Sr2Mo3O8 (P63mc) was studied in ML-HSE06, where its electronic dipole polarizability equals 24.4 Å³ per formula unit.

CsLiNp₂S₂O₁₄ (P1̄, No. 2) was studied in ML-HSE06, where its electronic dipole polarizability equals 28.9 Å³ per formula unit.

SrLaO(BO3) (Pnma) was studied in ML-r2SCAN, where its electronic dipole polarizability equals 10.5 Å³ per formula unit.

LiNaThF₆ (P3̄, No. 147) was studied in ML-HSE06, where its electronic dipole polarizability equals 7.9 Å³ per formula unit.

AgTa(AsO₄)₂ (I4/m, No. 87) was studied in ML-HSE06, where its electronic dipole polarizability equals 17.2 Å³ per formula unit.

MgCoF6 (P-31c) was studied in ML-HSE06, where its electronic dipole polarizability equals 7.7 Å³ per formula unit.

CaVSbO₆ (R3m, No. 160) was studied in ML-HSE06, where its electronic dipole polarizability equals 13.8 Å³ per formula unit.

AgAl₃P₂Se₂ (P4̄m2, No. 115) was studied in ML-r2SCAN, where its electronic dipole polarizability equals 28.0 Å³ per formula unit.

Within ML-r2SCAN, sodium cuprate(III) (Cmcm, No. 63) is found to have an electronic dipole polarizability of 6.43 Å³ per formula unit.

Within ML-HSE06, Cu₇Co₆ScO₁₄ (R3̄, No. 148) is found to have an electronic dipole polarizability of 42.7 Å³ per formula unit.

Sc₂Te₅O₁₃ (P1̄, No. 2) was studied in ML-r2SCAN, where its electronic dipole polarizability equals 37.7 Å³ per formula unit.

Within ML-r2SCAN, lithium aluminum tetrafluoride (Cmcm, No. 63) is found to have an electronic dipole polarizability of 3.43 Å³ per formula unit.

Within ML-r2SCAN+U and HSE06, Ag3Cu2F7 (I4/mmm) is found to have an electronic dipole polarizability of 14.2 Å³ per formula unit.

Within ML-r2SCAN, Y₃As₅O₁₂ (I4̄3m, No. 217) is found to have an electronic dipole polarizability of 35.5 Å³ per formula unit.

Within ML-HSE06, NaCaBe₂(InO₃)₂F (Cc, No. 9) is found to have an electronic dipole polarizability of 14.3 Å³ per formula unit.

Within ML-r2SCAN, SrSe (P63/mmc) is found to have an electronic dipole polarizability of 8.7 Å³ per formula unit.